## MgP$_2$ (space group Pna2$_1$, orthorhombic), temperature: 300
ML-r2SCAN results
mean lattice thermal conductivity with one isotope of each element at 300 K by the Boltzmann equation in r2SCAN: 12.5 W/(m K)